ML-DFT (r2SCAN) gives BaCu3La2 (space group P4/mmm) a predicted band gap E_g of 0.00 eV.

an ML model of the study of adsorption in HSE06+D4 (starting from r2SCAN's structures) gives the O6Sr4Zr (11-20) surface (space group R-3c) a HSE06-D4 adsorption energy of NH3 of -0.97 eV.

ML-DFT (r2SCAN) gives yttrium in tantalum at 850 K a segregation free energy at grain boundaries (ΔF_seg) of -0.93 eV.

ML-DFT (r2SCAN) gives amorphous Fe37K51Ti12 (remark: a learned potential made the glass) a formation energy E_f of 0.05 eV atom⁻¹.

ML-DFT (r2SCAN) gives Ca7Pt3 (space group P63mc) an enthalpy of formation of -0.73 eV atom⁻¹.

ML-hybrid DFT (HSE06) predicts that GaNdO4Sr (space group Pna21) (remark: 4f levels left out) has a predicted band gap E_g of 5.46 eV.

ML-DFT (r2SCAN) gives Cd2O4Pt (space group Pnma) an ε_inf of 6.22.

ML-r2SCAN with HSE06 band edges gives a substitutional Al impurity at the C site (AlC) in C17H20N2 (space group P21) (remark: further charges may be stable) a transition level ε(-/0) measured from the VBM of 2.77 eV.